RbAlF₄(100) [P4/mbm] with an YbIn(110) [Pm3̄m] overlayer, lattice match 4 was studied in ML-r2SCAN+rVV10 with HSE06 band edges (remark: this method failed a lab check), where its ΦBn equals 1.57 eV. Im-3m W(111) on I41/a CaWO4(101) was studied in ML-r2SCAN+rVV10 with HSE06 band edges (remark: this method failed a lab check), where its ΦBn equals 1.04 eV.